Estimates, from a fitted model

For each compound: ML-estimated isotropic shear modulus [GPa]; ML-estimated atomic volume [Å³]; ML-estimated enthalpy of formation [eV/atom]; ML-estimated highest phonon frequency [cm⁻¹]; ML-estimated Debye temperature [kelvin]
TiSe0.931S0.049 = 67, 17.30, -1.20, 320, 397
La31Pd20 = 13, 28.1, -0.70, 140, 142
yttrium cobalt tungsten sulfide (Y2CoWS6) = 41, 19.23, -1.48, 390, 310
ytterbium tungsten silicide (YbW3Si7) (space group R-3c, No. 167) = 130, 14.64, -0.37, 460, 477
La0.74Ce0.26P2Pd2 = 51, 17.60, -1.04, 370, 292
cobalt sulfide (Co2S3) = 60, 14.78, -0.53, 400, 454
Sb0.96Ca0.04CrO3 = 69, 12.02, -1.94, 720, 450
iridium nitride (IrN) = 130, 10.66, 0.20, 650, 392
sodium cerium zirconium fluoride (NaCeZrF8) = 26, 14.33, -3.98, 610, 331
erbium iron gallium silicide (Er4Fe0.67Ga11.9Si0.1) = 50, 18.22, -0.53, 250, 311
Ba3Ir(SiN)3 = 33, 22.6, -0.75, 950, 256
Zn2SnSiAs4 = 39, 23.2, -0.26, 390, 314
Mg2O = 49, 12.89, -1.95, 420, 621
Zr6Ti5 intermetallic = 36, 20.7, -0.04, 190, 294
nickel oxide (Ni2O) = 56, 10.00, -0.62, 470, 391
Ca2SiS4 = 22, 24.0, -1.80, 540, 346